Estimated by a model fitted to DFT

compound & method & work of interfacial separation [J/m2] \\
\hline
P-6m2 WC(10-10) on P63/mmc Ti3Al(0001) & ML-estimated r2SCAN+rVV10 & 5.5 \\
cubic TbMg(100)/cubic TaIr₃(110) & ML-estimated r2SCAN+rVV10 & 4.5 \\